According to ML-r2SCAN meta-GGA, Li4MnSi2S7 (space group Cc) has a mean electron mass of 7.5 m_e.

According to ML-r2SCAN meta-GGA, La₃NiAlS₇ (space group P6₃) has a mean electron mass of 7.7 m_e.